ML-r2SCAN+rVV10 with HSE06 band edges gives Nb on W's site in WSeS (space group P-3m1) (in the growth that favours it most) (remark: further charges may be stable) a formation energy (charge 0, Fermi level at VBM) of 0.2 eV. ML-r2SCAN+rVV10 shifted to the HSE06 gap gives orthorhombic CsAuS (space group Pmma, #51) a refractive index in the long-wavelength limit of 2.2. ML-r²SCAN gives orthorhombic Nb28GaSn10Pd9 (space group Cmmm, #65) a Debye velocity of 2.9 km s⁻¹. ML-r²SCAN gives CaYAgSe2S (space group Cmcm) (at 300 K) a median heat-carrier MFP of 8 nm. ML-BEEF-vdW predicts that tetragonal Ca2RuIn8 (space group P4/mmm, #123) has a density of states at the Fermi level of 0.42 per eV per atom. ML-r2SCAN+U predicts that monoclinic CsCaP2Te7 (space group P21/c, #14) has a predicted logarithmic volume derivative of the minimum direct bandgap of 1.2 eV. ML-r2SCAN+rVV10, against HSE06's band edges predicts that bismuth at the arsenic position (BiAs) in uzonite (tetraarsenic pentasulfide) has an ionisation energy of the defect's deepest level with respect to the closer band edge of 0.5 eV. ML-r²SCAN gives rhombohedral SmZn3Zr7 (space group R-3c, #167) a DOS(EF) (with SOC) of 0.9 per eV per atom. ML-r²SCAN gives monoclinic Ca4Ni2CdGe4 (space group C2/m, #12) a real permittivity ε′ at 633 nm of 2. ML-r²SCAN predicts that hexagonal BaCaMg2F8 (space group P63mc, #186) (T = 300 K) has a heat-capacity-weighted phonon–phonon linewidth in per cent of frequency of 5.3. ML-r2SCAN+rVV10 shifted to the HSE06 gap gives Rb2AsBr5 (space group I4mm) an ideal solar conversion efficiency of a 0.5 micron thick PV cell without phonon-assisted absorption of 1 %. ML-r²SCAN predicts that orthorhombic Cd2MgO3 (space group Imm2, #44) has a transverse sound velocity of 2.1 km s⁻¹. ML-r²SCAN gives tetragonal LaOsPO (space group P4/nmm, #129) a reflectance at 650 nm of 40 %. ML-r²SCAN gives cubic ScZn (space group Pm-3m, #221) a solar energy absorption of an opaque layer of 49 %. ML-r²SCAN predicts that orthorhombic ScZnInIr (space group Pmmm, #47) has a g(EF) of 0.39 per eV per atom. ML-r2SCAN+rVV10 gives monoclinic Pd2PbO5 (space group P2, #3) a mass per unit volume of 8.5 g/cc.